Approximate values from a learned model for materials that may not exist:

Ba2RaMoN4 (space group Pmmn) by ML-DFT (r2SCAN) => CBM effective mass 0.7 mₑ
triclinic HfTe8Cl6 (space group P-1, no. 2), Br on the Cl site by an ML model of the study of a defect (r2SCAN+rVV10, against HSE06's band edges, with one trapped carrier's self-interaction removed) (remark: further charges may be stable) => ΔE_f of the defect at midgap under optimal growth conditions for its formation 0.2 eV
Al, dilute limit of Si doping by ML-DFT (r2SCAN) => enthalpy of solution from the pure element 0.7 eV
TiZn3 in contact with InGaP2(110) by ML-DFT (r2SCAN) => interfacial energy γ 0.4 J/m^2
hexagonal Zr6Ga2CoGe2Mo4 (space group P63/mmc, no. 194) by ML-DFT (r2SCAN) => E_f -0.5 eV atom⁻¹
monolayer ZrS2 on Ir(111) by ML-r2SCAN+rVV10 with HSE06 band edges (remark: this method failed a lab check) => Schottky barrier Φ_n 0.7 eV
cubic Ni4Si3 (space group I-43d, no. 220) by ML-DFT (r2SCAN) => incompressibility 196 GPa
monoclinic SrBiBSe4 (space group C2/m, no. 12) by ML-r2SCAN+rVV10 => effective hole mass 0.6 mₑ
orthorhombic ScFeAl2 (space group Cmcm, no. 63), (130) surface plane by ML-r2SCAN+rVV10 => E_vac − E_F 4.0 eV
interface of In0.5Al0.0625Ga0.4375As with In0.6875Ga0.3125As grown on GaAs(110) by ML-HSE06 + spin-orbit coupling (remark: this method failed a lab check) => CBO (In0.6875Ga0.3125As − In0.5Al0.0625Ga0.4375As) -0.2 eV
orthorhombic Sr2Zr (space group Pnma, no. 62), (120) surface plane by ML-RPBE => DFT-RPBE adsorption energy E_ads of C 1.7 eV
tetragonal BaPd(SeO3)2 (space group I-4, no. 82), (102) surface plane by ML-DFT (r2SCAN) => surface energy per unit area 0.4 J/m^2